Crystal; Space group; Method; Remark; Estimated band gap [eV]
C11H14IN3O; P21; ML-HSE06; -; 3.9
RbHoNbAlO6; C2; ML-HSE06; 4f levels left out; 5.1
MnMoGe2Cl6O3F7; Pm, no. 6; ML-HSE06; -; 1.9
Ba2Sm2Mn4O11; P2, no. 3; ML-HSE06; 4f levels left out; 0.2
Ni2PtTe6; R-3m, no. 166; ML-HSE06; -; 0.0
Sc2In4Te9; P21/m, no. 11; ML-HSE06+D3; -; 1.0
Ba4POTe; Cmcm, no. 63; ML-HSE06; -; 0.0
BiAuCl4; P4122, no. 91; ML-HSE06; -; 3.4
C12H16F3Ga3N4; C2/m, no. 12; ML-HSE06; -; 4.4
InAsSe; Pm; ML-HSE06; -; 1.3
CaSb2F8; Cmc21, no. 36; ML-HSE06; -; 6.1
HgIn2Ga2Cl6; P-1, no. 2; ML-HSE06; -; 2.8
TbTi6Zn3Sn3Hg2Rh12; P3m1, no. 156; ML-HSE06; 4f levels left out; 0.0
CuAu2MgIn4; P42/n, no. 86; ML-HSE06; -; 0.0
NaCaBr3; R-3; ML-HSE06; -; 6.0
Cs11Tl2In2Sb8P7; P21212, no. 18; ML-HSE06; -; 1.4